ML-r2SCAN meta-GGA gives glassy FeCoBP (atomic ratio Fe:Co:B:P = 89:7:2:2) (remark: a learned potential made the glass; the modulus is about 15% above a fully relaxed glass's) a Young's modulus of 148 GPa.
ML-r²SCANh predicts that Ba16ScGa7Nb8O48 (Fm-3m) has a formation energy of -3.03 eV/atom.
ML-r²SCAN+U gives CaNiO3 (R-3c) a formation energy of -1.79 eV/atom.
ML-r²SCAN+rVV10 predicts that SiGe2P3 (Pm) has a mean lattice thermal conductivity with one isotope of each element at 300 K by the Boltzmann equation in r2SCAN of 30.9 W/(m K).